A fitted model's guesses for known or invented materials

crystal  space group  method  highest spin moment in any atom-centred sphere [μ_B]
CaLa6OsBr12  No. 148  ML-r2SCAN+rVV10  0.25